Surrogate-model predictions (not simulated directly):

At the ML-r2SCAN meta-GGA level, the (100) surface of Rb2CrSe4 in Pnma (from the bulk band edges) shows an IP of 4.75 eV.

At the ML-r2SCAN, quasi-harmonic to first order level, GaRuO4 in P21/c shows an αV/3 at room temperature (r2SCAN) of 5.2 ×10⁻⁶ K⁻¹.